% CuGa₀.₄₉Al₀.₅₁Se₂: ML-estimated lattice component of the thermal conductivity = 6.5 W/mK